compound & symmetry & case & theory & remark & result \\
\hline
interface of GaSb with GaSb0.5As0.5 on InP(001) & - & - & ML-HSE06 + SOC & this method failed a lab check & electron barrier from the first layer into the second -0.39 eV \\
LaY2GaO6 (11-2) surface & P21 & from the bulk band edges & ML-r²SCAN & - & ionization potential 6.20 eV \\
SrMgAl4Si2P8 & Pmc21 & - & ML-r²SCAN and r²SCAN+rVV10 & - & electronic permittivity 7.82 \\
amorphous Hf80Pt12Zr5Si3 oxide & - & - & ML-r²SCAN+rVV10 & a learned potential made the glass & formation energy -3.45 eV/atom \\
BaN4 (001) surface & I4/mmm & - & ML-r²SCAN & - & surface energy 0.27 J/m² \\
NbMoPd4 & Pmmm & (110) surface & an ML model of the study of adsorption in HSE06+D4 (starting from r²SCAN's structures) & - & adsorption energy of N by HSE06+D4 -1.36 eV \\
amorphous As oxynitride with 37% N & - & - & ML-r²SCAN & a learned potential made the glass & formation energy -1.17 eV/atom \\
YSn2P2IrAu2 & P21/m & - & ML-r²SCAN & - & plasma frequency 3.66 eV \\
CdCuO2 & Fm-3m & - & ML-HSE & - & predicted band gap 1.80 eV \\
TmZn2 (110) surface & Imma & - & ML-r²SCAN & - & work function 3.80 eV \\
ZnSc2S4 & Fd-3m & interstitial Li & ML-HSE & further charges may be stable & transition level above valence band (+1/0) 1.59 eV \\
GdSbO4 & C2/c & - & ML-HSE & - & predicted band gap 4.30 eV \\
a-Bi-Ge-Si-As (11 at.% Ge, 11 at.% Si and 3 at.% As, balance Bi) & - & - & an ML model of a learned potential & - & density 5.52 g/cm³ \\
Cs6Br2Cl3F & C2/m & - & ML-r²SCAN+rVV10 & - & mean electron effective mass 0.42 electron masses \\
CuCr4VS8 & F-43m & - & ML-HSE & - & predicted band gap 1.21 eV \\
Ba2Si5N8 (021) surface & Pmn21 & - & ML-r²SCAN & - & surface energy 1.87 J/m² \\
MnZn4 (151) surface & Cmmm & - & ML-r²SCAN & - & work function 4.27 eV \\
amorphous Ta42La33Zr25 oxide & - & - & ML-r²SCAN with HSE06's shift & a learned potential made the glass; this method failed a lab check & predicted Tauc gap 5.01 eV \\
Hf3Ag4As4 & Immm & neutral vacant Hf site, under hafnium-rich conditions & ML-r²SCAN & - & formation energy 0.68 eV \\
Sr4PaCu4Bi3S12 & P-1 & calculated at 300 K & ML-r²SCAN+rVV10 & - & isotopically pure lattice thermal conductivity 1.00 W/(m K) \\
GaFe3Co3Ni9 & P4/mmm & - & ML-r²SCAN & - & shear modulus 95 GPa \\
BiCuO(PO4) & P-1 & - & ML-r²SCAN & - & shear modulus 35.7 GPa \\
non-crystalline SiZnON (35 at.% Si, 1.5 at.% Zn, 47.6 at.% O and 15.9 at.% N) & - & - & ML-r²SCAN with HSE06's shift & a learned potential made the glass; this method failed a lab check & predicted Tauc gap 5.35 eV \\
Cd2ZnTe2S & P3m1 & - & ML-G0W0 with spin-orbit coupling & - & predicted band gap 1.30 eV \\